Values estimated by a neural network.

When P4/mmm CuAu(101) on Im-3m W(100) is calculated with ML-r2SCAN+rVV10 (remark: this method failed a lab check), the work of separation is 3.8 J/m². When Rh3Te2/Si(001), with interfacial Y is calculated with ML-r2SCAN with HSE06 band edges (remark: this method failed a lab check), the electron barrier is 0.5 eV. When a neutral vacancy on the oxygen sublattice in Zn2Al2O5 [P2_1, no. 4] (O-rich chemical potentials) is calculated with ML-r²SCAN, the formation energy is 5.1 eV. When a (100)-oriented BaNb2O6 surface [Pmma, no. 51] (from the bulk band edges) is calculated with ML-r²SCAN, the ionization energy is 5.8 eV. When Ag2CaSiTe4 [I-4, no. 82] is calculated with ML-r²SCAN, the electronic permittivity by r2SCAN is 7.3. We ran ML-HSE06 + spin-orbit coupling on the GaAs1−xPx (x = 0.0625)–Al0.875Ga0.125As0.5625P0.4375 heterointerface, pseudomorphic on GaAs(001) (remark: this method failed a lab check) and found that its hole barrier from the first layer into the second is 0.6 eV. When YInO3/PbHf0.5Ti0.5O3 on Y0.5Bi0.5Ga0.75Lu0.25O3(001) is calculated with an ML model of a dielectric-dependent hybrid + spin-orbit coupling (remark: this method failed a lab check), the hole barrier from the first layer into the second is -0.8 eV. We ran ML-r2SCAN+rVV10 on La0.35Y0.34Hf0.31OxNy glass (N/(N+O) = 0.27) (remark: a learned potential made the glass) and found that its formation energy is -3.2 eV/atom. When YCu3Zr2O6 [P63/mcm] is calculated with ML-HSE06, the estimated band gap is 2.7 eV. We ran ML-r²SCAN on Mg8Rh [I4/mmm, no. 139] and found that its formation energy is -0.1 eV/atom. We ran ML-HSE06 on a titanium-on-niobium substitution in Sr2GaNbO6 [I4/m, no. 87] (remark: further charges may be stable) and found that its transition level above valence band (0/-1) is 0.8 eV. When Mg3Al4C4S [R-3m, no. 166] is calculated with ML-r²SCAN, the bulk modulus is 131 GPa. We ran ML-r²SCAN on YCuMgSe3 [P2_1, no. 4] and found that its mean electron effective mass is 0.7 m_e. When antisite tantalum on the calcium sublattice in Ca4Ta2O9 [P-3c1, no. 165] is calculated with ML-DD-RSH-CAM (remark: further charges may be stable), the transition level above valence band (+1/0) is 6.4 eV. When the ZrC(100)/ML BiOCl contact is calculated with ML-r2SCAN+rVV10 with HSE06 band edges (remark: this method failed a lab check), the electron barrier is -0.4 eV. We ran ML-r2SCAN+rVV10 with HSE06 band edges on CoAl(110) on Y2SiO5(001) (X2 oxyorthosilicate structure) and found that its electron barrier is 3.2 eV. When HfO2-P2O5-SrO-TiO2 glass (22.4 mol% SrO, 20 mol% TiO2 and 17.6 mol% P2O5, balance HfO2) is calculated with ML-r2SCAN+rVV10 (remark: a learned potential made the glass), the formation energy is -3.3 eV/atom. We ran ML-DD-RSH-CAM on Si on V's site in BaAg2MgV2O8 [P-3] (remark: further charges may be stable) and found that its transition level above valence band (0/-1) is 1.6 eV. When K3Na2In4I9 [P4_12_12, no. 92] is calculated with ML-r2SCAN+rVV10, the formation energy is -1.1 eV/atom. We ran an ML model of the study of adsorption in HSE06 (starting from r2SCAN+rVV10's structures) on a (001)-oriented ScGeTe surface [P4/nmm, no. 129] and found that its adsorption energy of CO by HSE06 is -0.3 eV. When Yb2CdS4 [Fd-3m, no. 227] is calculated with ML-r²SCAN (remark: without LO-TO splitting), the highest zone-center phonon frequency is 320 cm-1. We ran ML-r2SCAN with HSE06's shift on Ta2O5-Al2O3-La2O3 glass (22 mol% Al2O3 and 20 mol% La2O3, balance Ta2O5) (remark: a learned potential made the glass; this method failed a lab check) and found that its estimated Tauc gap is 4.9 eV. We ran ML-r2SCAN on a learned potential's paths on oxygen vacancy diffusion in Li4MnNb15O12 [P4/mmm, no. 123] (path: the easiest) and found that its migration barrier is 1.9 eV. When Si0.57Mg0.43OxNy glass (N/(N+O) = 0.4) is calculated with ML-HSE06 (remark: a learned potential made the glass), the estimated gap with tail states is 4.1 eV.